* CaAg2Nb4O12 [P4/nbm], at 300 K: ML-DFT-r2SCAN phonon thermal diffusivity D_ph 0.75 mm²/s
* Ba4ZnPd3O9 [Pm-3n]: ML-DFT-r2SCAN Im ε_inter at ħω = 1.5 eV 1.82
* Au5 Ga5 Ir2 [C2/m]: ML-DFT-r2SCAN Im ε_inter at ħω = 1.25 eV 30.3
* In12 La4 Sc13 [I-43m]: ML-DFT-r2SCAN Young's modulus 86 GPa
* Cu1 Ni2 Ti18 Zn3 [P-6m2]: ML-DFT-r2SCAN energy of the lowest non-ferromagnetic order relative to the ferromagnetic state -4 meV per magnetic atom
* As1 Sb3 Zr4 [P63/mmc]: ML-DFT-r2SCAN ε″(633 nm) 16.6
* C1 Ge1 [R3m], cobalt-for-germanium substitution (Co_Ge): ML-r2SCAN, against HSE06's band edges energy separation between the deepest defect level and the nearest band edge 1.05 eV
* Ga1 Se6 Y3 [Cmc21]: ML-DFT-r2SCAN total magnetic moment per atom 0.000 μB per atom
* Co15 P4 Ru8 [I4/mmm]: ML-r2SCAN+rVV10 atomisation energy per atom 5.31 eV per atom
* O2Pd15Ag2 [R-3m]: ML-DFT-r2SCAN Im ε_inter at ħω = 3 eV 11.2
* Cu1 Pt1 Ti1 [P-31m]: ML-DFT-r2SCAN Im ε_inter at ħω = 0.75 eV 28.6
* La3 N4 V2 [C2/m]: ML-DFT-r2SCAN elastic modulus c44 78.4 GPa